Predictions of a model fitted to DFT for possibly hypothetical materials (not calculations)

formula	space group	system	method	remark	result
Mg₅Ag₄	P6₃/mcm, no. 193	(0001)-oriented surface	ML-r²SCAN	-	surface energy 0.88 J/m²
ZnₓCd₁₋ₓS (x = 0.5625)/GaAs₁₋ₓPₓ (x = 0.6875) heterojunction, (001) orientation, at the in-plane lattice constant of MgS₀.₆₈₇₅Se₀.₃₁₂₅	-	-	ML-HSE06 + spin-orbit coupling	this method failed a lab check	electron barrier from the first layer into the second 0.34 eV
Hg₂CdAs₂	P3m1, no. 156	-	ML-r²SCAN	-	predicted band gap 0.00 eV
MgTl₂B₂O₇	C2, no. 5	-	ML-HSE06	-	electronic permittivity 3.90
glassy ScMgON (26.6 at.% Sc, 18.5 at.% Mg, 47.7 at.% O and 7.1 at.% N)	-	-	ML-r2SCAN+rVV10	a learned potential made the glass	Young's modulus 134 GPa
Ag(001)/VSi-terminated V₃Si(001) (A15 structure)	-	-	ML-r2SCAN+rVV10	this method failed a lab check	work of separation 2.60 J/m²
Nb₂O₃	R-3, no. 148	-	ML-HSE06	-	electronic permittivity 14.6
CaAlRu₂	P4/mmm, no. 123	(201)-oriented surface	ML-r²SCAN	-	surface energy 1.07 J/m²
glassy SiN₀.₄₉₃ (ρ = 2.551 g/cm³)	-	-	ML-r2SCAN+rVV10	a learned potential made the glass	formation energy -0.44 eV/atom
ScPt/c-BN(110) metal-semiconductor junction	-	-	ML-r2SCAN with HSE06 band edges	this method failed a lab check	electron barrier 2.93 eV
Sc₃Zn₅	I4/mmm, no. 139	-	ML-r²SCAN	-	bulk modulus 84 GPa
Ba₃Lu₂O₆	I4/mmm, no. 139	Znᵢ defect	an ML model of the study of a defect (r2SCAN, against HSE06's band edges)	further charges may be stable	defect's formation energy in mid-gap, under the growth that favours it 0.54 eV
BaCaRh4	F-43m	-	ML-r²SCAN	-	predicted band gap 0.00 eV
La₂Sn₅/4H-SiC(0001) metal-semiconductor junction	-	-	ML-r2SCAN with HSE06 band edges	this method failed a lab check	electron barrier 1.29 eV
Sr₄Sm₄In₃AlO₁₆	P-1, no. 2	-	ML-r2SCAN, over all directions	-	electron effective mass 0.47 electron masses
AlGeTe₃ homobilayer	-	-	ML-r2SCAN+rVV10	this method failed a lab check	work of separation 0.249 J/m²